Surrogate-model predictions for real and hypothetical materials.

[ML-r²SCAN] trigonal CaBiSbO6 (P-31c) (remark: without LO-TO splitting): highest zone-center phonon = 637 cm⁻¹
[ML-r²SCAN] hexagonal KBi11O17 (P63/mmc) (remark: without LO-TO splitting): highest zone-center phonon = 660 cm⁻¹
[ML-r²SCAN] cubic SrCr4GeS8 (F-43m) (remark: without LO-TO splitting): highest zone-center phonon = 361 cm⁻¹
[ML-PBE0] rhombohedral MgTiO3 (R-3) (remark: without LO-TO splitting): highest zone-center phonon = 724 cm⁻¹
[ML-r2SCAN+rVV10] orthorhombic MgCd2O3 (Imm2) (remark: without LO-TO splitting): highest zone-center phonon = 533 cm⁻¹
[ML-r²SCAN] monoclinic BaCa6Sn3S12O (P21/c) (remark: without LO-TO splitting): highest zone-center phonon = 477 cm⁻¹
[ML-r²SCAN] tetragonal Hf3Zn2 (P4/mmm) (remark: without LO-TO splitting): highest zone-center phonon = 189 cm⁻¹
[ML-r2SCAN+rVV10] trigonal SrS2O6F2 (P-3) (remark: without LO-TO splitting): highest zone-center phonon = 1261 cm⁻¹
[ML-r2SCAN+U] orthorhombic InCo2F6 (Fmm2) (remark: without LO-TO splitting): highest zone-center phonon = 499 cm⁻¹
[ML-r²SCAN] rhombohedral ScSbO3 (R3m) (remark: without LO-TO splitting): highest zone-center phonon = 692 cm⁻¹
[ML-r2SCAN+rVV10] tetragonal WOBr4 (I4) (remark: without LO-TO splitting): highest zone-center phonon = 702 cm⁻¹
[ML-r2SCAN+U] FeInO3 (R-3) (remark: without LO-TO splitting): highest zone-center phonon = 632 cm⁻¹
[ML-r2SCANh] rhombohedral BaZn(PtO3)2 (R-3) (remark: without LO-TO splitting): highest zone-center phonon = 637 cm⁻¹
[ML-r2SCAN+U] monoclinic RhSbO4 (C2/m) (remark: without LO-TO splitting): highest zone-center phonon = 689 cm⁻¹
[ML-r²SCAN] cubic Sr2PtZrO6 (Fm-3m) (remark: without LO-TO splitting): highest zone-center phonon = 841 cm⁻¹
[ML-r²SCAN] triclinic Sr3BPO11 (P-1) (remark: without LO-TO splitting): highest zone-center phonon = 1300 cm⁻¹